# Neural-network predictions (not calculations)

1. Nb2Ga [I4/mcm], (310) face: ML-r²SCAN work function Φ 4.21 eV